Estimates, from a fitted model

# ML-estimated volume per atom [Å^3]
NbAgSe2: 20.4
SrGa$_{2}$S$_{4}$ (strontium thiogallate) (Fddd, no. 70): 23.6
AlGe2NaO6: 10.94
MoO$_{5}$Sn$_{2}$: 15.64
C$_{6}$H$_{4}$Se$_{2}$N$_{6}$S (P2$_{1}$/c, no. 14): 13.34
F$_{2}$Sb (Cmce, no. 64): 17.24
Gd$_{8}$Mg$_{4}$O$_{21}$Sr$_{5}$: 13.74
H$_{2}$Mg$_{3}$S$_{16}$Si$_{4}$Zr$_{2}$: 21.2
AgNbOI4: 30.8
C7Cu2O7S2: 15.56
NaO$_{8}$S$_{2}$YZn$_{2}$: 13.37
FeSb2NO7: 13.03
V0.95Ti0.05I3: 34.4
F$_{6}$I$_{2}$P: 20.1
Ni$_{3}$Si$_{3}$Zr: 13.02
HfO0.54Te1.46: 24.9
MnH7C2AsO8: 9.82
BaAu$_{0.06}$Ag$_{0.94}$: 35.2
YbFe2Sb10: 24.2
AuNaSe$_{8}$W$_{2}$: 24.0
BSi$_{13}$: 18.71
As$_{3}$Li$_{3}$O$_{15}$SmV$_{3}$: 12.21
Sn2Sb2Se3O2: 22.8
Co4TbSi (No. 191): 13.72